Task: estimate the ML-r2SCAN meta-GGA result for Ir₅Rh₄Sn₃ (space group I4/mmm).
Answer: largest atomic magnetic moment 0.376 μ_B

Task: estimate the ML-r2SCAN+rVV10 and r2SCAN result for YbCa₂Bi₂ (space group P3̄m1).
Answer: stabilisation energy of the hole polaron 49 meV

Task: estimate the ML-r2SCAN meta-GGA result for MnIn₃SnRh₅ (space group P4/mmm).
Answer: C_abs/V of a small sphere in water (400–700 nm) 16.9 μm²/μm³

Task: estimate the ML-r2SCAN meta-GGA result for Mg₇ScZn₅InI₂ (space group Cmmm).
Answer: L* 84.2

Task: estimate the ML-r2SCAN meta-GGA result for ZrZnGaAg (space group Pmmm).
Answer: K 113 GPa

Task: estimate the ML-r2SCAN meta-GGA result for KSnHF₆ (space group P1).
Answer: predicted smallest direct gap 6.19 eV

Task: estimate the ML-HSE06 hybrid DFT result for Ba3Po4I2 (space group C2/c).
Answer: Δn 0.559

Task: estimate the ML-r2SCAN meta-GGA result for Zr₃CrN₆ (space group Cmc2₁).
Answer: rate of change of the band gap with pressure -7 meV/GPa

Q: What does ML-r2SCAN meta-GGA give for Sr₄Zn₂N (space group I4₁/amd)?
A: The universal anisotropy index A^U is 0.276.

Q: What does ML-r2SCAN meta-GGA give for ScAl₅IrRu (space group Cmcm)?
A: The magnitude of the spin polarisation P at the Fermi energy is 3.9 %.

Q: What does ML-r2SCAN+rVV10 give for Cs3Tl3SrI8 (space group R-3m)?
A: The conduction-band effective mass parallel to the ab plane is 0.56 m0.

Task: estimate the ML-r2SCAN meta-GGA result for WCrMnRh (space group I4mm).
Answer: 633 nm reflectance 60.7 %

Task: estimate the ML-r2SCAN with HSE06 band edges result for N on Se's site in Zn4Se3S (space group P-43m) (remark: further charges may be stable).
Answer: (0/-) defect level below the bottom of the conduction band 2.47 eV

Q: What does ML-r2SCAN+rVV10 shifted to the HSE06 gap give for Cs5Rb3Cl8 (space group R-3m)?
A: The optical absorption coefficient for vertical transitions at a wavelength of 589 nm is 0.0 per μm.

Q: What does ML-r2SCAN meta-GGA give for YZr₂Ru₅Si₂ (space group I4mm)?
A: The imaginary part of the interband dielectric function at 1.5 eV is 22.1.

Q: What does ML-r2SCAN meta-GGA give for Ta₃Nb₄Mo₄ (space group C2/m)?
A: The percentage of solar radiation absorbed by an opaque slab is 32.7 %.

Task: estimate the ML-r2SCAN meta-GGA result for Y₅Lu (space group Amm2).
Answer: mean sound speed 2.59 km s⁻¹

Q: What does ML-r2SCAN+rVV10 give for Ca₂AuO (space group P2₁/c)?
A: The total DOS at the Fermi energy is 0.252 per eV per atom.

Q: What does ML-r2SCAN meta-GGA give for Mg₆AuAl₂ (space group P6̄2m)?
A: The imaginary part of the interband dielectric function at 3 eV is 7.19.

Q: What does ML-r2SCAN meta-GGA give for Na₂Ni₂Al₂B (space group I4/mmm)?
A: The volume is 17.1 Å³ per atom.

Task: estimate the ML-r2SCAN+rVV10 result for amorphous In₀.₁₇Ge₀.₄₄Te₀.₃₉ (remark: a learned potential made the glass).
Answer: CN_avg 3.4

Q: What does ML-r2SCAN meta-GGA give for Y₃Dy₃Te₂Ga (space group P6̄2m)?
A: The elastic stiffness C13 is 42 GPa.

Task: estimate the ML-r2SCAN+U shifted to the HSE06 gap result for SrNi₂Zr₂O₇ (space group I4/mmm).
Answer: ordinary index n_o at 589 nm (E ⊥ c) 2.12

Q: What does ML-r2SCAN meta-GGA give for Y₃AlOs₂Ir₂ (space group P4/mmm)?
A: The total magnetic moment per atom is 0.001 μB/atom.